Read every value below as a machine-learned estimate of what the stated method would give, not as a calculation or measurement. Some random noise has been added.

Applied to the In-on-Ge substitution at the interface that Ge(111) forms with YIn3 (remark: an idealized interface), ML-predicted r2SCAN gives the energy of segregation (dopant at the optimal interface site minus dopant in the semiconductor) as -0.9 eV.
The ML-predicted r2SCAN value of the interfacial segregation energy (energy at the preferred interface site, taking the semiconductor interior as zero) for a single Cl interstitial at the junction of Co and Ge(110) (remark: an idealized interface) is -2.36 eV.
Using ML-predicted r2SCAN, we find that the interface segregation energy (referenced to the dopant inside the semiconductor, negative if the best interface site attracts it) for an extra B atom between lattice sites at the junction of Pb (fcc) and Ge(001) (remark: an idealized interface) is -2.53 eV.
Estimated interface segregation energy (referenced to the dopant inside the semiconductor, negative if the best interface site attracts it) for the Pd5B2 (relaxed from COD 1525620)/Si(111) interface with Na at an interstitial site (remark: an idealized interface) (ML-predicted r2SCAN): -2.9 eV.
What does ML-predicted HSE06 give for the interstitial binding energy (relative to the existing neutral cluster and a distant neutral interstitial, positive if bound) of a vacant site bordered by one As in substitutional positions in silicon after capturing a single Ag interstitial? 4.3 eV.
We consider the amorphous Al0.6Ti0.4O1.7/Si(001) interface with Ge occupying one Si site (remark: an idealized interface; a learned potential made the glass), for which the ML-predicted r2SCAN segregation energy (best interface site versus semiconductor bulk, negative values favour pile-up) is 0.4 eV.
If ML-predicted HSE06 is used for the Br-on-Se substitution with Re substituting for W as its nearest neighbour in bulk 2H-WSe2, the resulting pair stabilization energy (energy saved by combining two neutral defects into a neutral complex) is 0.8 eV.
Modelling the O-on-Si substitution next to an extra Pt atom between lattice sites in SiGe, ordered as zinc blende (the real alloy is random) with ML-predicted HSE06, one finds that the complex binding energy (sum of the two neutral formation energies minus that of the neutral pair) is 1.90 eV.
This section concerns the Mo-on-La substitution as a nearest neighbour of an extra B atom between lattice sites in rhombohedral LaAlO3, whose neutral complex binding energy in ML-predicted HSE06 is 3.8 eV.
The ML-predicted r2SCAN functional places the interfacial dopant segregation energy for interstitial Ti where MnSi meets SiGe(001) (remark: an idealized interface) at -1.8 eV.
ML-predicted HSE06 puts the neutral-pair binding energy (positive when the pair is more stable than its separate neutral parts) for N at an interstitial site directly beside a single F interstitial in ZnS (F-43m) at 1.82 eV.
The ML-predicted HSE06 number for the defect-pair binding energy of the first-neighbour pair formed by one Pd atom in place of a host Si atom and the Ag_Si substitutional defect in SiGe (remark: all defects neutral) is about 0.06 eV.
Estimated relaxed film-substrate work of separation for a layer of TiAl(101) on a substrate of Pd-ended delafossite-type PdCoO2(0001) with O at 0.60 monolayer coverage sandwiched between them (remark: this method has passed no lab check, and failed one on pairs that react) (ML-predicted r2SCAN+rVV10): 3.8 J/m².
